# Output of a DFT surrogate for known or invented materials

We ran ML-r2SCAN meta-GGA on the (011) surface of Ti4MnSi2B2O13 (P21/c) and found that its valence band maximum below the vacuum level is 4.27 eV. When the (110) surface of CrRhIrGe (F-43m) is calculated with ML-r2SCAN meta-GGA, the r²SCAN adsorption energy of OOH is 2.88 eV. When ε-GaSe(0001)/Li3Sb(110), lattice match 3 is calculated with ML-r2SCAN+rVV10 (remark: this method failed a lab check), the work of separation is 0.20 J/m2. When crystalline Ir3Os/a-Al2O3, with 7 interfacial O atoms per nm² is calculated with ML-r2SCAN meta-GGA (remark: a learned potential made the glass), the work of separation with slabs frozen at the interface geometry is 1.32 J/m2. When monolayer TiS3 on ZrN(100) is calculated with ML-r2SCAN+rVV10, the unrelaxed interfacial cleavage energy is 2.78 J/m2. We ran ML-r2SCAN+rVV10 on CoAl(110) on Li-ended LiAlO2(101) (γ-LiAlO2 structure) (remark: this method failed a lab check) and found that its work of separation is 0.74 J/m2. We ran ML-r2SCAN meta-GGA on Mg3Ga2Se6 (C2) and found that its estimated energy gap is 2.27 eV. We ran ML-r2SCAN meta-GGA on Mg4Sc3NbAl3Sn (P4/mmm) and found that its bare plasma frequency ωpl is 3.15 eV.